BaI2 (001) (Pnma) deposited on MgSiAs2 (100) (I-42d) was studied in ML-r2SCAN+rVV10 with HSE06 band edges, where its VBO (BaI2 relative to MgSiAs2) equals -1.55 eV.

RbDyS2 (0001) (R-3m) deposited on Pb2ZrTiO6 (110) (I4mm) [perovskite (100)] was studied in ML-r2SCAN+rVV10 with HSE06 band edges (remark: 4f levels left out), where its VBO (RbDyS2 relative to Pb2ZrTiO6) equals 1.91 eV.

F-43m ZnSe(110) on C2221 Y3TaO7(010) was studied in ML-r2SCAN+rVV10 with HSE06 band edges, where its VBO (ZnSe relative to Y3TaO7) equals 1.21 eV.

Zr3GeO8 (001) (I-42m) deposited on Na2Se (111) (Fm-3m) was studied in ML-r2SCAN+rVV10 with HSE06 band edges, where its VBO (Zr3GeO8 relative to Na2Se) equals -3.07 eV.

MgAl2O4 (100) (Fd-3m) deposited on BN (100) (F-43m) was studied in ML-r2SCAN+rVV10 with HSE06 band edges, where its VBO (MgAl2O4 relative to BN) equals -2.60 eV.

Within ML-r2SCAN+rVV10 with HSE06 band edges, CaSO4 (100) (Cmcm) deposited on BiI3 (0001) (R-3) is found to have a VBO (CaSO4 relative to BiI3) of -2.10 eV.

RbO (001) (Immm) deposited on CuGaSe2 (110) (I-42d) was studied in ML-r2SCAN+rVV10 with HSE06 band edges, where its VBO (RbO relative to CuGaSe2) equals 0.49 eV.

Sc2Se3 (001) (Fddd) deposited on Ag2ZnSiS4 (010) (Pc) was studied in ML-r2SCAN+rVV10 with HSE06 band edges, where its VBO (Sc2Se3 relative to Ag2ZnSiS4) equals 0.91 eV.

Fm-3m RbI(100) on Cmc21 Bi2GeO5(100) was studied in ML-r2SCAN+rVV10 with HSE06 band edges, where its VBO (RbI relative to Bi2GeO5) equals 0.92 eV.

LiF (100) (Fm-3m) deposited on Te2SO7 (010) (Pmn2_1) was studied in ML-r2SCAN+rVV10 with HSE06 band edges, where its VBO (LiF relative to Te2SO7) equals 0.45 eV.

Within ML-r2SCAN+rVV10 with HSE06 band edges, Cu2ZnSiS4 (010) (Pmn2_1) deposited on NaI (100) (Fm-3m) is found to have a VBO (Cu2ZnSiS4 relative to NaI) of 0.78 eV.

LiBr (100) (Fm-3m) deposited on CaO2 (001) (I4/mmm) was studied in ML-r2SCAN+rVV10 with HSE06 band edges, where its VBO (LiBr relative to CaO2) equals -0.13 eV.

Within ML-r2SCAN+rVV10 with HSE06 band edges, I41/a CaZnF4(001) on R-3m SrZrN2(10-14) is found to have a VBO (CaZnF4 relative to SrZrN2) of -5.36 eV.

P-3m1 BaMg2P2(10-11) on Ia-3 Y2O3(110) was studied in ML-r2SCAN+rVV10 with HSE06 band edges, where its VBO (BaMg2P2 relative to Y2O3) equals 2.91 eV.

Within ML-r2SCAN+rVV10 with HSE06 band edges, SrHfO3 (010) (Pnma) deposited on SrO (100) (Fm-3m) is found to have a VBO (SrHfO3 relative to SrO) of -0.10 eV.

Within ML-r2SCAN+rVV10 with HSE06 band edges, Pm-3m KNiF3(100) on F-43m ZnS(100) is found to have a VBO (KNiF3 relative to ZnS) of -1.35 eV.

Within ML-r2SCAN+rVV10 with HSE06 band edges, PbS (111) (Fm-3m) deposited on PdS2 (001) (Pbca) is found to have a VBO (PbS relative to PdS2) of 0.76 eV.

AlSb (100) (F-43m) deposited on BaCO3 (100) (Pnma), lattice match 2 was studied in ML-r2SCAN+rVV10 with HSE06 band edges, where its VBO (AlSb relative to BaCO3) equals 3.75 eV.

ScAlO3 (110) (Pnma) deposited on BaSnO3 (100) (Pm-3m) was studied in ML-r2SCAN+rVV10 with HSE06 band edges, where its VBO (ScAlO3 relative to BaSnO3) equals -0.07 eV.

Pbca HfO2(001) on I41/a BaMoO4(001) was studied in ML-r2SCAN+rVV10 with HSE06 band edges, where its VBO (HfO2 relative to BaMoO4) equals 0.53 eV.

Within ML-r2SCAN+rVV10 with HSE06 band edges, BaCO3 (100) (Pnma) deposited on SiO2 (101) (I-42d) is found to have a VBO (BaCO3 relative to SiO2) of 1.98 eV.

Fd-3m La2Hf2O7(110) on P3221 SiO2(01-11) was studied in ML-r2SCAN+rVV10 with HSE06 band edges, where its VBO (La2Hf2O7 relative to SiO2) equals 1.60 eV.

Si2N2O (100) (Cmc2_1) deposited on GeAsSe (001) (Pnna) was studied in ML-r2SCAN+rVV10 with HSE06 band edges, where its VBO (Si2N2O relative to GeAsSe) equals -2.12 eV.

Within ML-r2SCAN+rVV10 with HSE06 band edges, AcCl3 (10-10) (P6_3/m) deposited on Ba3Nb2O8 (01-12) (R-3m), lattice match 2 is found to have a VBO (AcCl3 relative to Ba3Nb2O8) of -0.22 eV.

Cu3NbSe4 (100) (P-43m) deposited on Sr3GeO (010) (Pnma) was studied in ML-r2SCAN+rVV10 with HSE06 band edges, where its VBO (Cu3NbSe4 relative to Sr3GeO) equals -1.88 eV.

PbF2 (111) (Fm-3m) deposited on SrF2 (111) (Fm-3m) was studied in ML-r2SCAN+rVV10 with HSE06 band edges, where its VBO (PbF2 relative to SrF2) equals 2.19 eV.

P-31m Li2ZrF6(10-10) on P63/m LaBr3(10-10), fit 2 was studied in ML-r2SCAN+rVV10 with HSE06 band edges, where its VBO (Li2ZrF6 relative to LaBr3) equals -3.17 eV.

Within ML-r2SCAN+rVV10 with HSE06 band edges, PbBr2 (100) (Pnma) deposited on BaAgP (10-10) (P6_3/mmc) is found to have a VBO (PbBr2 relative to BaAgP) of -2.92 eV.

P63/mmc MoS2(0001) on P-4m2 AlInAs2(001) [zincblende (100)] was studied in ML-r2SCAN+rVV10 with HSE06 band edges, where its VBO (MoS2 relative to AlInAs2) equals -0.81 eV.

Within ML-r2SCAN+rVV10 with HSE06 band edges, SrTiO3 (110) (Pm-3m) deposited on MgTe2O5 (010) (Pbcn) is found to have a VBO (SrTiO3 relative to MgTe2O5) of -1.16 eV.

I-42d ZnSnSb2(101) on Pm-3m BaSnO3(100), fit 4 was studied in ML-r2SCAN+rVV10 with HSE06 band edges, where its VBO (ZnSnSb2 relative to BaSnO3) equals 2.86 eV.

LiI (100) (Fm-3m) deposited on AgAlSe2 (101) (I-42d) was studied in ML-r2SCAN+rVV10 with HSE06 band edges, where its VBO (LiI relative to AgAlSe2) equals -0.69 eV.